ML estimates for known or invented materials.

Calculations on Rb2AsBr5 (space group I4mm) with ML-r2SCAN + spin-orbit coupling yield a spin splitting Δ_CB of 0.2 meV.
Calculations on RhS3Y (space group C2/m, #12) with ML-r2SCAN + spin-orbit coupling yield a spin splitting Δ_CB of 0.0 meV.
With ML-r2SCAN + spin-orbit coupling, we obtain for AsK2LiS4 (space group Fddd, #70) a spin splitting Δ_CB of 0.0 meV.
Calculations on Bi2Cl12InTl3 (space group P-1, #2) with ML-r2SCAN + spin-orbit coupling yield a spin splitting Δ_CB of 0.0 meV.
Calculations on Na3LuAs2 (space group Ibam) with ML-r2SCAN + spin-orbit coupling yield a spin splitting Δ_CB of 0.0 meV.
With ML-r2SCAN + spin-orbit coupling, we obtain for H25C28SN3O11 (space group P-1) a spin splitting Δ_CB of 0.0 meV.
Calculations on CsI6RbYb2 (space group P-1, #2) with ML-r2SCAN + spin-orbit coupling yield a spin splitting Δ_CB of 0.0 meV.
With ML-r2SCAN + spin-orbit coupling, we obtain for BiO19Ta7 (space group P6322, #182) a spin splitting Δ_CB of 73.5 meV.
Calculations on Mg2PRb2Sb (space group P4mm, #99) with ML-r2SCAN + spin-orbit coupling yield a spin splitting Δ_CB of 0.0 meV.
Calculations on CH4WN2O4 (space group P2/c, #13) with ML-r2SCAN + spin-orbit coupling yield a spin splitting Δ_CB of 0.0 meV.
Calculations on C9F9N5O (space group R3m, #160) with ML-r2SCAN + spin-orbit coupling yield a spin splitting Δ_CB of 0.0 meV.
With ML-r2SCAN + spin-orbit coupling, we obtain for KNaO4S (space group P-3m1, #164) a spin splitting Δ_CB of 0.0 meV.